| Compound | Space group | Method | Formation energy [eV/atom] |
|---|---|---|---|
| Ge3YIr2O9 | P-3m1, no. 164 | ML-DFT (r2SCAN) | -1.57 |